{"compound": "a-Si₀.₅Al₀.₂Zr₀.₁₆B₀.₁₄OxNy (N/(N+O) = 0.33)", "method": "ML-r²SCAN with HSE06's shift", "remark": "a learned potential made the glass; this method failed a lab check", "predicted Tauc gap [eV]": 4.10}
{"compound": "BaSiF₆(10-10)/TaP(103) interface", "method": "ML-r²SCAN+rVV10", "remark": "this method failed a lab check", "work per unit area to separate the interface into two free surfaces [J/m^2]": 0.42}
{"compound": "TmFeZn₂", "space_group": "#63", "system": "(010) facet", "method": "ML-r²SCAN", "electron work function [eV]": 3.19}
{"compound": "Cs₈Ce₃NbI₁₄Br₁₀", "space_group": "#12", "method": "ML-HSEsol", "predicted VBM–CBM gap [eV]": 1.40}
{"compound": "KBa₄BiSb₂P₄", "space_group": "#62", "method": "ML-r²SCAN+rVV10", "shear modulus μ [GPa]": 17.0}
{"compound": "Co in Pt at 700 K", "method": "ML-r²SCAN", "grain boundary segregation free energy [eV]": 0.05}
{"compound": "Na15AgPt8H16F64", "space_group": "C2", "system": "F migration by the vacancy mechanism, charge: -1, path: the easiest", "method": "ML-HSE06 on a learned potential's paths", "diffusion energy barrier [eV]": 0.57}
{"compound": "LiCl(100)/MgTe₂O₅(110) interface", "method": "ML-r²SCAN+rVV10", "remark": "this method failed a lab check", "work per unit area to separate the interface into two free surfaces [J/m^2]": 0.36}
{"compound": "amorphous SiO₂/HfO₂ interface with 3.6×10¹⁴ cations per cm² (50% Dy, 50% Y) added as an oxide layer", "method": "ML-r²SCAN", "remark": "a learned potential made the glass; this method failed a lab check; the HfO2 is largely crystalline", "threshold voltage shift [V]": -0.390}
{"compound": "a-Ge₅₅S₁₇Te₂₈", "method": "ML-r²SCAN+rVV10", "remark": "a learned potential made the glass", "ΔE_f [eV per atom]": 0.01}
{"compound": "NaLi2La4Al2PSe14", "space_group": "I-42m", "system": "at 300 K", "method": "ML-r²SCAN+rVV10", "isotopically pure lattice thermal conductivity [W m⁻¹ K⁻¹]": 0.76}
{"compound": "KScO₂", "space_group": "#194", "method": "ML-r²SCAN", "electron effective mass m* [m_e]": 0.98}
{"compound": "a-Ge₄₉Sb₂₂Se₇Te₂₂", "method": "ML-r²SCAN", "remark": "a learned potential made the glass", "static dielectric constant ε_0": 30.7}
{"compound": "amorphous Al52Si48 oxynitride with 33% N", "method": "ML-r²SCAN", "remark": "a learned potential made the glass", "predicted band gap E_g including band-tail states [eV]": 3.46}
{"compound": "Cu₂NiO₄", "space_group": "#88", "method": "ML-r²SCAN+U and HSE06", "electronic part of the relative permittivity (ε_el)": 8.7}
{"compound": "Na2Sn2PtN2O", "space_group": "Pnma", "method": "ML-r²SCAN+U", "hole effective mass [m_e]": 0.61}
{"compound": "W(110)/OsB₂(110) interface", "method": "ML-r²SCAN+rVV10", "remark": "this method failed a lab check", "reversible work per unit area to separate the interface into two free surfaces [J/m^2]": 5.16}
{"compound": "Ga₀.₈₇₅In₀.₁₂₅Sb/MgSe interface on a (001) InP substrate", "method": "ML-HSE06 + SOC", "remark": "this method failed a lab check", "conduction band offset (MgSe relative to In₀.₁₂₅Ga₀.₈₇₅Sb) [eV]": 0.21}
{"compound": "Fm-3m Mg2Ge(110) on I4/mmm Bi2O2Se(112), fit 2", "method": "ML-r²SCAN+rVV10 with HSE06 band edges", "valence band offset (Mg₂Ge relative to Bi₂O₂Se) [eV]": 1.62}
{"compound": "Hf₂Nb₂Rh", "space_group": "#191", "method": "ML-r²SCAN", "incompressibility [GPa]": 162}
{"compound": "ZnO(10-10)/cubic CdS(110) interface", "method": "ML-r²SCAN+rVV10", "remark": "this method failed a lab check", "work per unit area to separate the interface into two free surfaces [J/m^2]": 0.90}
{"compound": "In0.1875Ga0.8125Sb/In0.0625Al0.9375As0.375Sb0.625 on InAs(110)", "method": "ML-HSE06 + SOC", "remark": "this method failed a lab check", "valence band offset (In₀.₁₈₇₅Ga₀.₈₁₂₅Sb relative to In₀.₀₆₂₅Al₀.₉₃₇₅As₀.₃₇₅Sb₀.₆₂₅) [eV]": 0.67}
{"compound": "Cs₁₀O₃Br₄", "space_group": "#139", "method": "ML-r²SCAN+rVV10", "incompressibility [GPa]": 15.8}
{"compound": "InSb7Te12", "space_group": "C2/m", "system": "Sb vacancy", "method": "ML-r²SCAN+rVV10 with HSE06 band edges", "remark": "further charges may be stable", "acceptor level (0/−) above E_v [eV]": 0.00}